| compound | symmetry | system | functional | result |
|---|---|---|---|---|
| C4H16As2N2O8 | P21/c | - | ML-r²SCAN+rVV10 | mh* 15.7 mₑ |
| Rb2HgPbI3Br3 | P213 | - | ML-r²SCAN+rVV10 | mh* 1.11 mₑ |
| InNa₂B₉H₃₃N₃ | R3c, #161 | - | ML-r²SCAN+rVV10 | mh* 9.4 mₑ |
| Li2Ca3Si2 | R3m | - | ML-DFT (r2SCAN) | mh* 1.08 mₑ |
| FeBaSrSbO₆ | F4̄3m, #216 | - | ML-r²SCAN+U | mh* 1.22 mₑ |
| SrIBr | P-3m1 | - | ML-r²SCAN+rVV10, averaged at 300 K | ⟨mh*⟩ 1.51 mₑ |
| CuOClLi | Imm2 | - | ML-r²SCAN+rVV10 | mh* 2.19 mₑ |
| MgNa₃K₃Br₈ | R3̄m, #166 | - | ML-r²SCAN+rVV10 | mh* 4.0 mₑ |
| Ga₂SrAs₂ | P2/m, #10 | - | ML-r²SCAN+rVV10 | mh* 0.32 mₑ |
| C₁₂H₁₆N₂O₄ | Fmm2, #42 | - | ML-r²SCAN+rVV10, averaged at 300 K | ⟨mh*⟩ 6.4 mₑ |
| Ag₂UMg₂K₃S₇ | C2/m, #12 | - | ML-DFT (r2SCAN) | mh* 2.67 mₑ |
| GaCr₃YO₁₂ | P1̄, #2 | - | ML-DFT (r2SCAN) | mh* 11.3 mₑ |
| AuBaP | P2₁3, #198 | - | ML-r²SCAN+rVV10 | mh* 0.84 mₑ |
| ZrLiKCl₆ | P3̄1c, #163 | - | ML-r²SCAN+rVV10 | mh* 12.3 mₑ |
| FeZrF7 | Cmme | - | ML-r²SCAN+U | mh* 7.7 mₑ |
| BaSn3Te4 | I4/mmm | - | ML-r²SCAN+rVV10 | mh* 0.120 mₑ |
| Eu₂GeMoO₈ | I4̄, #82 | - | ML-DFT (r2SCAN) | mh* 7.5 mₑ |
| Be₂Zn₂Te₃O | Pmn2₁, #31 | carriers: holes | ML-HSE06 with spin-orbit coupling where it matters, averaged at 300 K, over all directions | HSE06 mean hole effective mass mh* 0.35 mₑ |
| AgTl₂RbBr₄ | Cmcm, #63 | - | ML-r²SCAN+rVV10 | mh* 1.15 mₑ |
| Sn4S3 | Pnnm | carriers: holes | ML-HSE06 with spin-orbit coupling where it matters, averaged at 300 K, over all directions | HSE06 mean hole effective mass mh* 0.34 mₑ |
| Np₂TaNa₃N₆ | C2/m, #12 | - | ML-DFT (r2SCAN) | mh* 6.0 mₑ |
| NaCdBr3 | R-3 | - | ML-r²SCAN+rVV10 | mh* 3.03 mₑ |
| PbSnAg₂Na₂Br₈ | P2₁, #4 | - | ML-r²SCAN+rVV10 | mh* 1.05 mₑ |
| VYCsCl₆ | P312, #149 | - | ML-r²SCAN+U+rVV10 | mh* 46 mₑ |